Compound; Symmetry; Case; Method; Remark; Result
Zn3Ag4WO8; R-3m; -; ML-DFT-r2SCAN; -; hole effective mass m_p* 1.35 m_0
TbGa3; Cmcm; (150) face; ML-r2SCAN+rVV10; -; vacuum work function 4.10 eV
TbO(NO3); Aem2; (100) face; an ML model of the study of adsorption in HSE06+D4 (starting from r2SCAN's structures); -; ΔE_ads of F (HSE06-D4) 1.78 eV
SrV2O6 (100) [Pnma] deposited on Sb2Te3 (0001) [R-3m]; -; -; ML-r2SCAN+rVV10 with HSE06 band edges; -; VBO (SrV2O6 relative to Sb2Te3) -3.88 eV
Na3CaSn2F9; Pnma; (011) face; ML-r2SCAN+rVV10; -; E_vac − E_VBM 5.67 eV
Ca3F8; P4/mcc; for T = 300 K; ML-DFT-r2SCAN; -; isotope-pure lattice thermal conductivity (LTC) 2.46 W/(m·K)
Al0.58Ta0.27In0.15O1.77 glass; -; -; ML-r2SCAN+rVV10; a learned potential made the glass; dens. 5.51 g/cm3
In2S5; Cc; -; ML-r2SCAN and r2SCAN+rVV10; -; low-frequency dielectric constant 17.6
RuLaOs4; Cmmm; -; ML-DFT-r2SCAN; -; elastic shear modulus 77 GPa
Zn9Y2N8; P63/mmc; neutral vacancy on the N sublattice, N-rich chemical potentials; ML-DFT-r2SCAN; -; formation energy 0.54 eV
amorphous Cu50Si19Hf16Nb15 oxide; -; -; ML-r2SCAN+rVV10; a learned potential made the glass; dens. 5.51 g/cm3
MoBa2S; C2/m; (001) surface; ML-DFT-r2SCAN; -; E_surf 0.29 J/m²